formula	functional	result
W(110) bonded to Ni2Si(101)	ML-r²SCAN+rVV10	interfacial distance 1.89 angstrom
F-43m BeSe(100)/I-43m Li3NbO4(100) stack	ML-r²SCAN+rVV10	interface dipole 2.19 eV